Approximate values from a learned model for real and hypothetical materials

[ML-r²SCAN with HSE06's shift] glassy Si0.53Ca0.38Mg0.09O1.53 (remark: a learned potential made the glass; this method failed a lab check): estimated Tauc band gap = 6.3 eV